Formula	Method	E$_{v}$(YNiSb) - E$_{v}$(CaSnO$_{3}$) [eV]
YNiSb(110) deposited on perovskite CaSnO$_{3}$(010), coincidence cell 4	ML-r2SCAN+rVV10 with HSE06 band edges	3.71